{"formula": "NaTaO3/SrGe0.25Ti0.75O3 interface, (001) orientation, at the in-plane lattice constant of SrSnO3", "xc": "an ML model of a dielectric-dependent hybrid + spin-orbit coupling", "remark": "this method failed a lab check", "barrier height for holes going from NaTaO3 to SrTi0.75Ge0.25O3 [eV]": -0.33}